# Neural-network predictions for real and hypothetical materials (not calculations)

Crystal & Symmetry & System & Theory & Remark & Result \\
\hline
Ra3La2(CO3)5F2 & C2/m & - & ML-r²SCAN & without LO-TO splitting & maximum zone-center phonon frequency (no LO-TO splitting) 1545 cm⁻¹ \\
orthorhombic perovskite-structured NaTaO3(120)–Rh(111) interface & - & - & ML-r2SCAN+rVV10 with HSE06 band edges & - & n-type SBH 0.72 eV \\
amorphous Nd0.8Zr0.2O1.6/GaN & - & - & ML-r2SCAN with hybrid band edges & a learned potential made the glass; this method failed a lab check; 4f levels left out & conduction-band offset ΔE_c (insulator minus the semiconductor) 1.50 eV \\
ordered Nb2.5Ta0.5Si2 & P4/m & (211) facet & ML-r²SCAN & - & γ_surf 2.37 J m-2 \\
Cu2GeS3 (copper germanium sulphide) & Cc & - & ML-r²SCAN & - & static dielectric constant κ 13.5 \\
amorphous silicon scandium oxynitride (Si0.86Sc0.14O1.681N0.166) & - & - & an ML model of a learned potential & - & ρ_mass 2.44 g/cm³ \\
NePr3Bi4Pd3 & P-1 & - & ML-r2SCAN+rVV10 & - & bulk elastic modulus 72 GPa \\
TiS2–ML ZrSe3 interface & - & - & ML-r2SCAN+rVV10 & - & unrelaxed interfacial cleavage energy 0.30 J m-2 \\
a-S0.36Ga0.35Ge0.24As0.05 & - & - & ML-HSE & a learned potential made the glass & estimated E_g excluding tail states 2.13 eV \\
C20H16BrPO & P-1 & - & ML-r2SCAN+rVV10 & - & effective mass of a hole (m*_h) 10.3 mₑ \\
Eu2CuB4O10 & P21/c & - & ML-HSE & - & optical permittivity ε_opt 3.75 \\
Ge0.8125Si0.1875/Ga0.75Al0.25As interface, strained to GaP (001) & - & - & ML-HSE06 with spin–orbit coupling & this method failed a lab check & VBO (first layer relative to the second layer) 0.59 eV \\
ordered Ba1.5Sr0.5ReN3 & C2/c & - & ML-r²SCAN & without LO-TO splitting & maximum zone-center phonon frequency (no LO-TO splitting) 949 cm⁻¹ \\
A15 Nb3Sb & - & point defect V_Nb[0], niobium chemical potential at its upper limit & ML-r²SCAN & - & formation enthalpy 2.44 eV \\
ζ-Fe2N-structured V2C(110)–Mo(110) interface & - & - & ML-r2SCAN+rVV10 & this method failed a lab check & W_sep 4.71 J m-2 \\
FePdBi6 & C2/m & (10-1) facet & an ML model of the study of adsorption in HSE06+D4 (starting from r2SCAN+rVV10's structures) & - & CO adsorption energy (HSE06+D4) -1.12 eV \\